Learned estimates of DFT results for materials that may not exist (not simulated directly):

When Ba2SnS4 [Ama2] is calculated with ML-r2SCAN+rVV10 shifted to the HSE06 gap, the birefringence at long wavelengths is 0.06.